These calculated values have been blurred a little, so none is exact

Within approximate HSE, substitutional Cl on the C site complexed with substitutional vanadium on the Si site in 4H-SiC is found to have an ε(+1/0) − Ev of 2.78 eV.